Q: What does ML-r2SCAN+rVV10 give for a Ga2S4Sb(110) slab (P4/nnc)?
A: The γ_surf is 0.40 J m⁻².

Task: estimate the ML-DFT-r2SCAN result for AgCuO4Y2 (P212121).
Answer: predicted VBM–CBM gap 2.30 eV